* GeSi2O2 (C2): ML-r²SCAN hole mass 0.55 m_e
* monolayer MoTe2 on 1T-TaSe2: ML-r2SCAN+rVV10 with HSE06 band edges (remark: this method failed a lab check) electron barrier 1.08 eV
* Li3ScS3 (0001) (R-3, no. 148): ML-r²SCAN ionization potential 4.74 eV
* ScCo2As2 (P-4m2, no. 115): ML-r²SCAN shear modulus 60 GPa
* AgCd2GaS4(010) with a SrCl2(110) overlayer: ML-r2SCAN+rVV10 (remark: this method failed a lab check) work of separation 0.44 J/m²
* NaIrSn2 (010) (Cmcm, no. 63): an ML model of the study of adsorption in HSE06+D4 (starting from r2SCAN+rVV10's structures) adsorption energy of H by HSE06+D4 0.00 eV
* melt-quenched amorphous Si0.68Sc0.17Ti0.15Ox: ML-r²SCAN (remark: a learned potential made the glass) formation energy -3.05 eV/atom
* Li9ZnCu13Rh (Ima2, no. 46): ML-r²SCAN plasma frequency 4.82 eV
* Si0.6875Ge0.21875Sn0.09375/Si0.40625Ge0.53125Sn0.0625, (001) orientation, at the in-plane lattice constant of Si0.5Ge0.5: ML-HSE06+SOC (remark: this method failed a lab check) hole barrier from the first layer into the second -0.20 eV
* YCoTeO6 (P-31c): ML-r2SCAN+U (remark: without LO-TO splitting) highest zone-center phonon 747 cm-1
* BaNi2Pt3 (P6/mmm, no. 191): ML-r²SCAN resistivity at 300 K 21.0 μΩ cm
* MgCu3 (Pm-3m, no. 221), neutral magnesium monovacancy (V(Mg)), μ_Mg at the Mg-rich limit: ML-r²SCAN formation energy 1.34 eV
* MgTlAlSiAs4 (I-4, no. 82): ML-r2SCAN+rVV10 shear modulus 31.8 GPa
* Zn2Zr2SbP3 (001) (C2, no. 5), from the bulk band edges: ML-r²SCAN ionization potential 4.71 eV
* Al4SiO8 (C2/m, no. 12), nitrogen incorporated on the oxygen sublattice (N(O)): ML-HSE (remark: further charges may be stable) transition level above valence band (0/-1) 2.14 eV
* monolayer SnS/Sb(01-12): ML-r2SCAN+rVV10 unrelaxed work of separation 0.43 J/m²